Machine-learning estimates for possibly hypothetical materials (not simulated directly)

According to ML-r²SCAN+D3, amorphous Si20Te27Se53 (remark: a learned potential made the glass) has an estimated gap without tail states of 1.5 eV.

At the ML-r²SCAN+D3 level, glassy Se-Si-Te (23 at.% Si and 12 at.% Te, balance Se) (remark: a learned potential made the glass) shows an estimated gap without tail states of 1.8 eV.

At the ML-r2SCAN level, amorphous Y55P45 oxynitride with 12% N (remark: a learned potential made the glass) shows an estimated band gap (tail states included) of 4.0 eV.

At the ML-HSE06 level, amorphous Sb13Si23Ga12Te33Se19 (remark: a learned potential made the glass) shows an estimated gap without tail states of 1.8 eV.

According to ML-HSE06, glassy MgSiON (22.2 at.% Mg, 19.7 at.% Si, 51.1 at.% O and 7 at.% N) (remark: a learned potential made the glass) has an estimated band gap (tail states included) of 4.5 eV.

At the ML-HSE06 level, glassy silicon lanthanum aluminum oxide (Si₀.₄₂La₀.₃₁Al₀.₂₇O₁.₇₁) (remark: a learned potential made the glass) shows an estimated band gap (tail states included) of 5.7 eV.

According to ML-HSE06, amorphous Sb14Ge7Se79 (remark: a learned potential made the glass) has an estimated gap without tail states of 1.8 eV.

At the ML-r²SCAN+D3 level, glassy As-Se-Te (38 at.% Se and 7 at.% Te, balance As) (remark: a learned potential made the glass) shows an estimated gap without tail states of 1.5 eV.

At the ML-r²SCAN+D3 level, amorphous Sb23Te77 (remark: a learned potential made the glass) shows an estimated gap without tail states of 0.9 eV.

According to ML-HSE06, glassy silicon tantalum titanium oxide (Si₀.₄₂Ta₀.₃₃Ti₀.₂₅O₂.₁₆₅) (remark: a learned potential made the glass) has an estimated band gap (tail states included) of 4.6 eV.

At the ML-r2SCAN level, amorphous Si86Y8Al6 oxide (remark: a learned potential made the glass) shows an estimated band gap (tail states included) of 5.0 eV.

At the ML-HSE06 level, glassy aluminum gallium strontium oxide (Al₀.₆₂Ga₀.₃Sr₀.₀₈O₁.₄₆) (remark: a learned potential made the glass) shows an estimated band gap (tail states included) of 4.8 eV.